Task: estimate the ML-r2SCAN+rVV10 result for trigonal MgBr2(0001)/tetragonal AgGaS2(101) (remark: this method failed a lab check).
Answer: separation work 0.2 J/m2

Q: What does ML-r2SCAN+rVV10 give for hexagonal Pm(0001)/tetragonal CuGaSe2(103) (remark: this method failed a lab check)?
A: The separation work is 2.6 J/m2.

Task: estimate the ML-r2SCAN+rVV10 result for trigonal SnSe2(0001)/cubic ZrO2(111) (remark: this method failed a lab check).
Answer: separation work 0.4 J/m2

Task: estimate the ML-r2SCAN+rVV10 result for B2 YAg(111)/MAX-phase Zr2InN(0001) (remark: this method failed a lab check).
Answer: separation work 2.8 J/m2

Q: What does ML-r2SCAN+rVV10 give for I4/mcm Ta2B(001) on F-43m SiC(110) (remark: this method failed a lab check)?
A: The separation work is 4.8 J/m2.

Task: estimate the ML-r2SCAN+rVV10 result for Ia-3d Y3Al5O12(110) on Ibam SiSe2(010) (remark: this method failed a lab check).
Answer: separation work 0.4 J/m2

Task: estimate the ML-r2SCAN+rVV10 result for Fm-3m BaS(100) on R-3m NaLuS2(10-14), fit 2 (remark: this method failed a lab check).
Answer: separation work 0.7 J/m2

Q: What does ML-r2SCAN+rVV10 give for orthorhombic PdGe(111)/cubic Ir(100), lattice match 2 (remark: this method failed a lab check)?
A: The separation work is 4.0 J/m2.

Task: estimate the ML-r2SCAN+rVV10 result for tetragonal Ca4Sb2O(001)/tetragonal CuInSe2(101) (remark: this method failed a lab check).
Answer: separation work 0.6 J/m2

Q: What does ML-r2SCAN+rVV10 give for P21/c Ba2TiO4(001) on Fm-3m CoSi2(111) (remark: this method failed a lab check)?
A: The separation work is 1.0 J/m2.

Q: What does ML-r2SCAN+rVV10 give for cubic ZnAl2O4(111)/rhombohedral Fe2O3(01-12) (remark: this method failed a lab check)?
A: The separation work is 2.4 J/m2.

Q: What does ML-r2SCAN+rVV10 give for P42/mnm Ti2N(110) on R-3m YOF(0001) (remark: this method failed a lab check)?
A: The separation work is 1.1 J/m2.

Q: What does ML-r2SCAN+rVV10 give for hexagonal WC(11-20)/anti-ThCr2Si2-type Gd2BiO2(101) (remark: this method failed a lab check)?
A: The separation work is 2.1 J/m2.

Q: What does ML-r2SCAN+rVV10 give for fcc Pt(100)/orthorhombic ThS2(100) (remark: this method failed a lab check)?
A: The separation work is 2.4 J/m2.

Task: estimate the ML-r2SCAN+rVV10 result for monoclinic V2O5(001)/cubic C(100), lattice match 3 (remark: this method failed a lab check).
Answer: separation work 1.6 J/m2

Q: What does ML-r2SCAN+rVV10 give for tetragonal W5Si3(110)/rutile NiO2(101), lattice match 2 (remark: this method failed a lab check)?
A: The separation work is 5.1 J/m2.